# A fitted model's guesses for possibly hypothetical materials

Within ML-r2SCAN+rVV10 with HSE06 band edges, the cubic LaTe(100)/B1 NaI(100) interface (remark: this method failed a lab check) is found to have an electron barrier of 0.70 eV.